| Crystal | Symmetry | Case | Method | Remark | Result |
|---|---|---|---|---|---|
| AgAu(OH)2 | C2 | (001) face | ML-r2SCAN+rVV10 | - | surface energy γ 0.51 J/m^2 |
| RbGaTeS | Cc | V_S defect, in the growth that favours it most | ML-r2SCAN+rVV10 with HSE06 band edges | further charges may be stable | formation energy ΔEf with the Fermi level at the center of the bandgap 1.23 eV |